Estimates, from a fitted model

For each compound: ML-estimated nanoindentation hardness [HV]; ML-estimated formation enthalpy [eV/atom]; ML-estimated Debye temperature [K]; ML-estimated bulk modulus [gigapascals]; ML-estimated volume per atom [Å³/atom]
C5NbRuTaTiV (Fm-3m): 2125 -0.53 612 295 10.5
FePdNi: 202 -0.12 355 178 12.8
AuLa3: 149 -0.46 145 39.3 32
Cr2Ga0.2Si1.8Tb: 673 -0.52 422 110 16.4
Mn1.494La0.166Fe0.02Sn: 453 -0.20 318 73 18.1